Surrogate-model predictions (not calculations):

- Ni3 Sc2 Si4 [Cmce], (100) facet: ML-r2SCAN work function Φ 4.41 eV
- Mg1 P4 Te1 [Pmn21], (010) facet, from the bulk band edges: ML-HSE06 VBM depth below vacuum 5.08 eV
- Ge1 O32 Re1 Sn2 Zr12 [C2]: ML-r2SCAN compression modulus 188 GPa
- a-Se0.77Te0.15Sn0.08: ML-r2SCAN (remark: a learned potential made the glass) static relative permittivity ε_r 13.2
- Ga2AsP (110) contacted by ZrCr2: ML-r2SCAN with HSE06 band edges (remark: this method failed a lab check) electron barrier height 0.88 eV
- amorphous S42Zn32Ga26 oxide: ML-r2SCAN+rVV10 (remark: a learned potential made the glass) ΔE_f -1.92 eV/atom
- Ac1 Au1 O2 [R-3m]: ML-r2SCANh static k value 10.7
- In (110)/PrOBr (001) stack: ML-r2SCAN+rVV10 (remark: this method failed a lab check) work of interfacial separation 0.24 J/m^2